SnNbS2 (P63/mmc) by ML-r²SCAN -> DOS(EF) (with SOC) 0.260 per eV per atom